Surrogate-model predictions for materials that may not exist (not calculations):

compound, method, remark, estimated Tauc gap [eV]
amorphous Y0.52Ga0.35Zr0.13O1.565, ML-r2SCAN with HSE06's shift, a learned potential made the glass; this method failed a lab check, 4.9
amorphous Hf57Sr29Si14 oxide, ML-r2SCAN with HSE06's shift, a learned potential made the glass; this method failed a lab check, 5.7
amorphous Sn43As35Te22, ML-r2SCAN with HSE06's shift, a learned potential made the glass; this method failed a lab check, 0.3
amorphous Se36Nb34Zr30 oxide, ML-r2SCAN with HSE06's shift, a learned potential made the glass; this method failed a lab check, 4.2
amorphous In0.14Ge0.42Te0.44, ML-r2SCAN with HSE06's shift, a learned potential made the glass; this method failed a lab check, 0.3
"amorphous aluminum hafnium zirconium oxynitride (Hf/(Al+Hf+Zr) = 0.38, Zr/(Al+Hf+Zr) = 0.23, N/(N+O) = 0.42)", ML-r2SCAN with HSE06's shift, a learned potential made the glass; this method failed a lab check, 3.5
amorphous Ni88Ca12 oxide, ML-r2SCAN with HSE06's shift, a learned potential made the glass; this method failed a lab check, 3.9
amorphous Hf52Te28Ta20 oxide, ML-r2SCAN with HSE06's shift, a learned potential made the glass; this method failed a lab check, 4.2
amorphous Si0.71B0.16Sr0.13O1.79, ML-r2SCAN with HSE06's shift, a learned potential made the glass; this method failed a lab check, 7.0
amorphous Si0.39Te0.3Se0.31, ML-r2SCAN with HSE06's shift, a learned potential made the glass; this method failed a lab check, 1.7
amorphous W0.14Te0.86, ML-r2SCAN with HSE06's shift, a learned potential made the glass; this method failed a lab check, 0.7
amorphous Si0.6Zr0.3P0.1O2.05, ML-r2SCAN with HSE06's shift, a learned potential made the glass; this method failed a lab check, 5.9